| Crystal | Symmetry | System | Theory | Valence band maximum below the vacuum level [eV] |
|---|---|---|---|---|
| ordered Mg0.2Zn0.8Te (11-20) | P3m1 | from the bulk band edges | ML-r²SCAN+rVV10 | 5.4 |